Estimates for ideal, clean interfaces

Task: estimate the surrogate r²SCAN+rVV10 result for P-6m2 TaN(10-10) on Fmmm Rb2P3(111) (remark: this method failed a lab check: work of separation).
Answer: work of separation 0.74 J/m²

Q: What does surrogate r²SCAN+rVV10 give for Pm-3n Nb3Pt(111) on F-43m ZnS(111)A (remark: this method failed a lab check: work of separation)?
A: The work of separation is 2.77 J/m².

Q: What does surrogate r²SCAN+rVV10 give for BiO2(100) (C2/c) covered by NaH(100) (Fm-3m)?
A: The work of separation is 0.78 J/m².

Task: estimate the surrogate r²SCAN+rVV10 result for BaCl2(001) (Pnma) covered by Y2BiO2(101) (I4/mmm) (remark: this method failed a lab check: work of separation).
Answer: work of separation 0.63 J/m²

Q: What does surrogate r²SCAN+rVV10 give for ZnSe(110) (F-43m) covered by Sr2Nb5O9(001) (P4/mmm) (remark: this method failed a lab check: work of separation)?
A: The work of separation is 0.78 J/m².

Q: What does surrogate r²SCAN+rVV10 give for LiF(100) (Fm-3m) covered by ThGe(100) (Fm-3m) (remark: this method failed a lab check: work of separation)?
A: The work of separation is 0.47 J/m².

Task: estimate the surrogate r²SCAN+rVV10 result for NaI(100) (Fm-3m) covered by PbTiO3(100) (Pm-3m).
Answer: work of separation 0.47 J/m²

Task: estimate the surrogate r²SCAN+rVV10 result for Zn2SnO4(011) (Imma) [spinel (111)] covered by LiRhO2(0001) (R-3m).
Answer: work of separation 1.28 J/m²

Q: What does surrogate r²SCAN+rVV10 give for NaMgF3(001) (Pnma) covered by TiAl3(101) (I4/mmm) (remark: this method failed a lab check: work of separation)?
A: The work of separation is 0.69 J/m².

Task: estimate the surrogate r²SCAN+rVV10 result for V3Si(110) (Pm-3n) covered by Ta3B2(100) (P4/mbm).
Answer: work of separation 5.46 J/m²

Q: What does surrogate r²SCAN+rVV10 give for Fm-3m ScSe(100) on Fm-3m Pt(100)?
A: The work of separation is 3.59 J/m².

Task: estimate the surrogate r²SCAN+rVV10 result for Cmc21 Rb2Se3(010) on I4/mmm RbAgO(110).
Answer: work of separation 0.36 J/m²

Q: What does surrogate r²SCAN+rVV10 give for Li2S(110) (Fm-3m) covered by WB(112) (I4_1/amd) (remark: this method failed a lab check: work of separation)?
A: The work of separation is 1.15 J/m².

Q: What does surrogate r²SCAN+rVV10 give for LiTa3O8(110) (C2/c) covered by Bi12SiO20(110) (I23)?
A: The work of separation is 0.47 J/m².

Q: What does surrogate r²SCAN+rVV10 give for BaTiO3(11-20) (R3m) covered by LaMg(100) (Pm-3m) (remark: this method failed a lab check: work of separation)?
A: The work of separation is 1.84 J/m².

Task: estimate the surrogate r²SCAN+rVV10 result for BaMg2Bi2(0001) (P-3m1) covered by MoO2(100) (P2_1/c) (remark: this method failed a lab check: work of separation).
Answer: work of separation 1.07 J/m²